These calculated values have been blurred a little, so none is exact.

Approximate HSE06 metastable Ec − ε(+3/+2) for F on O's site next to N on O's site in monoclinic ZrO2 (P21/c): about 4.31 eV.
Approximate HSE06 | a Cl_O-Sr_Zr pair in monoclinic ZrO2 (P21/c) | metastable Ec − ε(0/−1) | 5.1 eV
The approximate HSE06 metastable Ec − ε(+2/+1) for P on Si's site next to a vacancy of N in beta-Si3N4 (P63/m) (remark: P_Si–v_N can rearrange into a lower defect) is 3.52 eV.
Evaluating the metastable Ec − ε(+1/0) for a Hf_Si-Cu_i pair in alpha-quartz SiO2 with approximate HSE06 gives about 1.69 eV.
Turning to a H_i-H_i pair in 4H-SiC, the approximate HSE06 metastable Ec − ε(−1/−2) amounts to 1.29 eV.
If approximate HSE06 is used for a C_O-Zr_Hf pair in m-HfO2, the resulting metastable Ec − ε(0/−1) is about 3.16 eV.
The approximate HSE06 metastable Ec − ε(+3/+2) for a Ti_Ga-V_O pair in β-Ga2O3 is about 1.52 eV.
Within approximate HSE06, the metastable Ec − ε(−2/−3) for O on N's site next to a vacancy of Si in β-Si3N4 (P63/m) (remark: O_N–v_Si can rearrange into a lower defect) comes to about 3.31 eV.
For a V_Hf-V_O pair in ferroelectric orthorhombic HfO2 (remark: the host may rearrange around v_Hf–v_O(0)), the metastable Ec − ε(0/−1) expected from approximate HSE06 is 4.2 eV.
The approximate HSE06 data give the metastable Ec − ε(+2/+1) for a Li_Ga-P_N pair in wurtzite GaN (remark: Li_Ga–P_N(+2) can rearrange into a lower defect; Li_Ga–P_N can rearrange into a lower defect) as about 1.29 eV.
Estimated metastable Ec − ε(0/−1) for a F_O-V_Sn pair in rutile SnO2 (P42/mnm) (remark: the host may rearrange around F_O–v_Sn(0); F_O–v_Sn can rearrange into a lower defect) (approximate HSE06): 0.59 eV.
